Calculated results with some random noise added

| Formula | Space group | System | Theory | Remark | Result |
|---|---|---|---|---|---|
| SiGe | F-43m | Al migration by the interstitial mechanism, ordered zinc-blende, charge +1 | approximate r2SCAN meta-GGA | At the highest saddle the closed shell isn't the lowest electronic state; If the spin changes on the way, to 2 unpaired electrons, the barrier in r2SCAN could be as low as 1.22 eV | ΔEm for 3D migration 1.11 eV |
| wurtzite GaN | P6_3mc | nearest-neighbor In_Ga–Fe_Ga pair | approximate HSE06 hybrid DFT | - | association energy (Fe_Ga (q = 0) + In_Ga (q = 0) -> (Fe_Ga-In_Ga) (q = 0), positive means attraction) -0.06 eV |
| ordered Hf0.5Zr0.5O2 | Pc | point defect Ta_Hf, an ordered alloy | approximate HSE06 hybrid DFT | some electrons of Ta_Hf(-3) may be the host's own | (-/3-) CTL above the VBM 5.49 eV |
| C | Fd-3m | Ge on C's site next to P on C's site | approximate HSE06 hybrid DFT | - | (+/0) CTL above the VBM 3.99 eV |